# Neural-network predictions for materials that may not exist

[ML-r²SCAN] AlZn2Ag3Te5S3 (I-4): static εr = 13
[ML-r2SCANh] MgZn2GeO4 (Pc): static εr = 8
[ML-r²SCAN] α-Hg2Te2O7: static εr = 18
[ML-r²SCAN] Ba3ZrSnO6 (R-3): static εr = 36
[ML-r2SCAN and HSE06] Sr4Sn2O9 (R3): static εr = 12
[ML-HSEsol] Rb4TlSn8TeF19 (P1): static εr = 13
[ML-r²SCAN] Mg2SiO4 (P4/nmm): static εr = 9
[ML-r²SCAN] NaLiBe3O4 (I41/a): static εr = 9
[ML-r2SCAN and HSE06] Y3PtO7 (P2_12_12_1): static εr = 18
[ML-PBEsol+U] SrSb2O6 (P-31m): static εr = 9
[ML-r2SCAN and r2SCAN+rVV10] GeS2 (P2_1/c): static εr = 6.5
[ML-r²SCAN] KAsF6 (R-3m): static εr = 4.7
[ML-r2SCANh] Sc3CuW2O11 (P-1): static εr = 22
[ML-r2SCAN+U and HSE06] NbVFe2O7 (P-1): static εr = 27
[ML-r²SCAN] TlH3F4 (R-3c): static εr = 12
[ML-r2SCAN and HSE06] YTh3N5 (Cmcm): static εr = 54
[ML-r2SCAN+U and HSE06] monoclinic Bi4Ti3O12: static εr = 74
[ML-r²SCAN] ordered Rb0.5Na0.5LuO2 (Pmmm): static εr = 14
[ML-r2SCAN and r2SCAN+rVV10] BaSb2F8 (C2/m): static εr = 15
[ML-r2SCAN+U and HSE06] NiZrF6 (R-3): static εr = 5.7
[ML-r²SCAN] NbP2Se8 (Ima2): static εr = 8
[ML-HSEsol] BaGe3As5P (P1): static εr = 15
[ML-r²SCAN] AgBiCl4 (P2/c): static εr = 14
[ML-r2SCAN+U] Ca2Te3Pb3O11 (P21): static εr = 22
[ML-r²SCAN] NaYO2 (P-3m1): static εr = 13
[ML-r2SCAN and r2SCAN+rVV10] CsCaInS3 (C2/c): static εr = 10
[ML-r2SCAN and r2SCAN+rVV10] In8GaBSb10 (Imm2): static εr = 17
[ML-r2SCAN and r2SCAN+rVV10] Li4In6Se11 (C2): static εr = 9
[ML-r²SCAN] BaPtTeO6 (P312): static εr = 9
[ML-PBEsol+U] Sr3BaRhO6 (R-3c): static εr = 17
[ML-r²SCAN] ordered Hf0.5Ti0.5O2 (I4_1/amd): static εr = 20
[ML-r2SCAN and r2SCAN+rVV10] LiAlSnTe4 (I-4): static εr = 10